Calculated results with some random noise added

compound  space group  system  method  remark  result
monoclinic HfO2  P21/c  Si on Hf's site  approximate HSE06  some electrons of Si_Hf(-2) may be the host's own  transition level above valence band (-1/-2) 5.32 eV
w-AlN  -  H–Ti defect pair (H_i–Ti_Al)  approximate HSE06  -  transition level above valence band (0/-1) 4.4 eV
baddeleyite (ZrO2)  -  O–Ti defect pair (O_i–Ti_Zr)  approximate HSE06  -  transition level above valence band (0/-2) 2.37 eV
4H-SiC  P63mc  F on C's site next to P on C's site  approximate HSE06  -  transition level above valence band (+1/0) 2.38 eV